Machine-learning estimates, not calculations

I4/mcm Cr5B3(101) on top of Pnma PrScO3(100) by surrogate r2SCAN+rVV10 (remark: this method failed a lab check: work of separation) -> work per unit area to separate the interface into two free surfaces 2.44 J m⁻²
Pm-3n V3Sn(111) on Fm-3m Ir(111) by surrogate r2SCAN+rVV10 -> work per unit area to separate the interface into two free surfaces 5.39 J m⁻²
C2/m Sr2Ru3O10(10-1) on top of R-3m CaCN2(11-20) by surrogate r2SCAN+rVV10 (remark: this method failed a lab check: work of separation) -> work per unit area to separate the interface into two free surfaces 1.09 J m⁻²
Fm-3m Pt(111) on top of P213 RhSi(110) by surrogate r2SCAN+rVV10 -> work per unit area to separate the interface into two free surfaces 3.68 J m⁻²
P-3m1 Ni2In3(0001) on top of P63/m Si3N4(10-10) by surrogate r2SCAN+rVV10 (remark: this method failed a lab check: work of separation) -> work per unit area to separate the interface into two free surfaces 2.01 J m⁻²
Pm-3m HoHg(100) on top of P21/c La2Si2O7(011) by surrogate r2SCAN+rVV10 (remark: this method failed a lab check: work of separation) -> work per unit area to separate the interface into two free surfaces 2.06 J m⁻²
R32 Ni3Se2(10-11) on top of P-421c Pd4Se(001) by surrogate r2SCAN+rVV10 -> work per unit area to separate the interface into two free surfaces 2.02 J m⁻²
Cmcm CaAg(001) on I-42d ZnSnAs2(110) by surrogate r2SCAN+rVV10 (remark: this method failed a lab check: work of separation) -> work per unit area to separate the interface into two free surfaces 1.65 J m⁻²